Values estimated by a neural network (not simulated directly):

Compound & Space group & System & Functional & Formation energy [eV] \\
\hline
KMg2V14C8O42 & C2/m, monoclinic & neutral oxygen-site vacancy, oxygen chemical potential at its upper limit & ML-r2SCAN meta-GGA & 2.73 \\
ZnSi2Te & R3m, rhombohedral & neutral tellurium-site vacancy, tellurium chemical potential at its upper limit & ML-r²SCAN+rVV10 & 2.51 \\